## AlCScTi₂ (space group #123)
ML-r²SCAN results
absorption of a small sphere in water (700 to 1350 nm): 3.5 μm²/μm³

## Ca₂In₃Sn (space group #25)
ML-r²SCAN results
absorption of a small sphere in water (700 to 1350 nm): 4.4 μm²/μm³

## Cu₂S₃Sc₂Si (space group #123)
ML-r2SCAN+rVV10 results
absorption of a small sphere in water (700 to 1350 nm): 7.9 μm²/μm³

## Sr2RhAu (space group I4/mmm)
ML-r²SCAN results
absorption of a small sphere in water (700 to 1350 nm): 5.6 μm²/μm³

## Au₂GaV₃ (space group #166)
ML-r²SCAN results
absorption of a small sphere in water (700 to 1350 nm): 4.3 μm²/μm³

## ordered RhMg₀.₂₅Zn₀.₇₅ (space group #123)
ML-r²SCAN results
absorption of a small sphere in water (700 to 1350 nm): 6.8 μm²/μm³

## Bi₃In₅Pb₄Sn₂ (space group #12)
ML-r²SCAN results
absorption of a small sphere in water (700 to 1350 nm): 1.9 μm²/μm³

## Ga₄MoZn (space group #72)
ML-r²SCAN results
absorption of a small sphere in water (700 to 1350 nm): 4.6 μm²/μm³

## GaHfInY (space group #99)
ML-r²SCAN results
absorption of a small sphere in water (700 to 1350 nm): 6.0 μm²/μm³

## KNaNiP2 (space group Fmmm)
ML-r²SCAN results
absorption of a small sphere in water (700 to 1350 nm): 7.1 μm²/μm³

## Al₂Co₃Ga₂ (space group #12)
ML-r²SCAN results
absorption of a small sphere in water (700 to 1350 nm): 5.1 μm²/μm³

## Sr4La4Zn3In4Ga (space group P-42m)
ML-r²SCAN results
absorption of a small sphere in water (700 to 1350 nm): 5.4 μm²/μm³

## HfNbPo₂Pt₅ (space group #6)
ML-r²SCAN results
absorption of a small sphere in water (700 to 1350 nm): 4.0 μm²/μm³

## Au₃FeHf₂ (space group #69)
ML-r²SCAN results
absorption of a small sphere in water (700 to 1350 nm): 5.0 μm²/μm³

## AcLa₃O₁₄Y₅ (space group #150)
ML-r²SCAN results
absorption of a small sphere in water (700 to 1350 nm): 3.6 μm²/μm³

## Al₆CaCu (space group #123)
ML-r²SCAN results
absorption of a small sphere in water (700 to 1350 nm): 4.8 μm²/μm³